# Machine-learning estimates for materials that may not exist

a-SiO2–SrO (83 mol% SiO2, 17 mol% SrO) was studied in an ML model of a learned potential, where its mass density ρm equals 2.61 g/cm3.